# Predictions of a model fitted to DFT (not calculations)

Sr3InN3 in Pnma (temperature: 300) was studied in ML-r2SCAN meta-GGA, where its direction-averaged phonon thermal conductivity of the isotopically pure crystal at room temperature from the Boltzmann transport equation with r2SCAN equals 2.77 W m-1 K-1. Within ML-r2SCAN meta-GGA, the (001) surface of Ca2Sn5As2 in P4/mmm is found to have a work function φ of 4.16 eV. TiInSnBi2S4F7 in P1 was studied in ML-r2SCAN, quasi-harmonic to first order, where its mean linear thermal expansion coefficient at room temperature from r2SCAN equals 21.3 ppm/K. Within ML-r2SCAN+rVV10, the K(110)/HfSiO4(101) interface (remark: this method failed a lab check) is found to have an interfacial work of separation of 0.88 J/m^2. the β-AlLu0.75In0.25O3–β-Ga0.75Al1.25O3 heterointerface, strained to β-Al0.25Ga1.75O3 (010) was studied in an ML model of a dielectric-dependent hybrid + spin-orbit coupling (remark: this method failed a lab check), where its VBO (β-AlIn0.25Lu0.75O3 relative to β-Al1.25Ga0.75O3) equals 0.24 eV. Within ML-DFT-LDA, the (001) surface of CsRbBi2 in P21 is found to have a surface formation energy of 0.21 J/m^2. Within ML-r2SCAN meta-GGA, the (010) surface of CuBeGaSe3 in Cm (from the bulk band edges) is found to have a valence band maximum below the vacuum level of 4.90 eV. Within ML-r2SCAN meta-GGA, V3Fe20B6 in Fm-3m is found to have an incompressibility of 191 GPa.